Predictions of a model fitted to DFT for materials that may not exist (not calculations).

crystal  symmetry  functional  remark  result
amorphous Sn₀.₄Ge₀.₁₅As₀.₂₉Sb₀.₁₆  -  ML-r2SCAN+rVV10  a learned potential made the glass  avg. bond length 2.745 angstrom
BiDy₃Se₂O₄  Imm2  ML-r2SCAN shifted to the HSE06 gap  -  ideal solar cell efficiency for a 0.5 μm thick absorber with direct absorption only 9.1 %